Machine-learning estimates, not calculations

With ML-predicted r2SCAN+rVV10, we obtain for a GeO$_2$(100) (P4$_2$/mnm)/CrN(100) (Fm$\bar{3}$m) stack an ideal work of separation (W$_{sep}$) of 1.62 J m⁻².
Calculations on an Ac(110) (Fm$\bar{3}$m)/CuAlO$_2$(01$\bar{1}$2) (R$\bar{3}$m) stack with ML-predicted r2SCAN+rVV10 (remark: this method failed a lab check: work of separation) yield an ideal work of separation (W$_{sep}$) of 1.02 J m⁻².
Calculations on Fm-3m BaF2(110) on P3m1 CuScS2(11-20) with ML-predicted r2SCAN+rVV10 yield an ideal work of separation (W$_{sep}$) of 0.94 J m⁻².
Calculations on a V$_2$AlC(0001) (P6$_3$/mmc)/NbSe$_2$(0001) (P6$_3$/mmc) stack with ML-predicted r2SCAN+rVV10 yield an ideal work of separation (W$_{sep}$) of 2.79 J m⁻².
With ML-predicted r2SCAN+rVV10, we obtain for an Y$_3$Ge$_4$(001) (Cmcm)/Sn(100) (I4$_1$/amd) stack an ideal work of separation (W$_{sep}$) of 1.39 J m⁻².
With ML-predicted r2SCAN+rVV10, we obtain for P63/mmc Ti2GaC(10-10) on I-42d AgGaTe2(101) (remark: this method failed a lab check: work of separation) an ideal work of separation (W$_{sep}$) of 1.14 J m⁻².
With ML-predicted r2SCAN+rVV10, we obtain for a TbMg(100) (Pm$\bar{3}$m)/HfS$_3$(001) (P2$_1$/m) stack (remark: this method failed a lab check: work of separation) an ideal work of separation (W$_{sep}$) of 2.88 J m⁻².
Calculations on Pnma NdGaO3(110) on R-3 NaBiO3(0001) with ML-predicted r2SCAN+rVV10 yield an ideal work of separation (W$_{sep}$) of 1.22 J m⁻².
With ML-predicted r2SCAN+rVV10, we obtain for an InGaP$_2$(100) (P$\bar{4}$m2) [zincblende (110)]/BaCl$_2$(100) (Pnma) stack an ideal work of separation (W$_{sep}$) of 0.41 J m⁻².
Calculations on a PtCoO$_2$(01$\bar{1}$2) (R$\bar{3}$m)/GaN(111)B (F$\bar{4}$3m) stack with ML-predicted r2SCAN+rVV10 (remark: this method failed a lab check: work of separation) yield an ideal work of separation (W$_{sep}$) of 1.99 J m⁻².
With ML-predicted r2SCAN+rVV10, we obtain for a MoTe$_2$(001) (P2$_1$/m)/PtCoO$_2$(01$\bar{1}$2) (R$\bar{3}$m) stack an ideal work of separation (W$_{sep}$) of 0.82 J m⁻².
Calculations on a CaS(100) (Fm$\bar{3}$m)/NaInSe$_2$(10$\bar{1}$4) (R$\bar{3}$m) stack with ML-predicted r2SCAN+rVV10 yield an ideal work of separation (W$_{sep}$) of 0.93 J m⁻².
With ML-predicted r2SCAN+rVV10, we obtain for a Ni$_2$B(110) (I4/mcm)/ScTe(10$\bar{1}$3) (P6$_3$/mmc) stack an ideal work of separation (W$_{sep}$) of 3.21 J m⁻².
With ML-predicted r2SCAN+rVV10, we obtain for a Nb$_3$Te$_4$(10$\bar{1}$0) (P6$_3$/m)/Sb(0001) (R$\bar{3}$m) stack an ideal work of separation (W$_{sep}$) of 0.67 J m⁻².
With ML-predicted r2SCAN+rVV10, we obtain for Pm-3m NdCd(110) on Fd-3m La2Hf2O7(110) (remark: this method failed a lab check: work of separation) an ideal work of separation (W$_{sep}$) of 1.11 J m⁻².
Calculations on Pm-3m YAg(111) on P63/mmc Os(0001) with ML-predicted r2SCAN+rVV10 yield an ideal work of separation (W$_{sep}$) of 3.44 J m⁻².